Calculated results with some random noise added

According to approximate HSE06, nitrogen in place of one oxygen atom next to a Cu_i interstitial in m-HfO2 has a transition level above valence band (+1/0) of 2.28 eV.